a-Te₃₂Sb₂₉Ge₂₆Si₁₃
functional: ML-DFT-HSE06
remark: a learned potential made the glass
predicted bandgap without tail states: 1.3 eV

SrSc6Al2Se12S2 (Fmm2), at 300 K
functional: ML-r²SCAN+rVV10
lattice thermal conductivity κ_pure of isotopically pure material: 1.3 W/(m K)

amorphous Sb47Sr27Ta26 oxynitride with 10% N
functional: ML-DFT-r2SCAN
remark: a learned potential made the glass
ΔE_form: -2.4 eV per atom

Cu₂Te₃Tl(001) (Imm2, orthorhombic)
functional: ML-r²SCAN+rVV10
E_surf: 0.5 J m⁻²

CrO3 (Ama2), As on Cr's site
functional: ML-DFT-HSE06
remark: further charges may be stable
(+1/0) CTL above the VBM: 1.6 eV

rutile RuO₂ (100)/fluorite CaF₂ (111) Schottky contact
functional: ML-r²SCAN+rVV10 with HSE06 band edges
remark: this method failed a lab check
ΦBn: 4.6 eV

fcc Mg, dilute Mo impurity
functional: ML-DFT-r2SCAN
solution energy relative to the elemental solute: 1.5 eV

As₂OSrTe₂ (P4/mmm, tetragonal)
functional: ML-DFT-PBEsol
predicted band gap: 0.0 eV

CsF₆Ir(112̄0) (R3̄, rhombohedral), from the bulk band edges
functional: ML-DFT-r2SCAN
IP: 7.1 eV

BiSb3O9 (P21/m)
functional: ML-DFT-r2SCAN
bulk modulus: 141 GPa

Al₄HfO₈(010) (C2/m, monoclinic), from the bulk band edges
functional: ML-DFT-r2SCAN
IP: 6.7 eV

amorphous As72Co23Sr5 oxynitride with 33% N
functional: ML-DFT-r2SCAN
remark: a learned potential made the glass
ΔE_form: -1.4 eV per atom